A fitted model's guesses for materials that may not exist (not simulated directly):

Fm-3m PbS(111) on R-3 MgTiO3(01-12) was studied in ML-r2SCAN+rVV10 with HSE06 band edges, where its valence offset (film less substrate) equals 3.6 eV.

GaSb(110) with a SnO2(110) overlayer was studied in ML-r2SCAN+rVV10 with HSE06 band edges, where its valence offset (film less substrate) equals -3.2 eV.

Ga3GeON3(160) in Pmn21 was studied in ML-r2SCAN+rVV10, where its surface energy equals 1.5 J/m².

Within ML-r2SCAN+U+rVV10, Cs2KCeCl6 in Fm-3m (at 300 K) is found to have an isotopically pure lattice thermal conductivity of 0.5 W/(m K).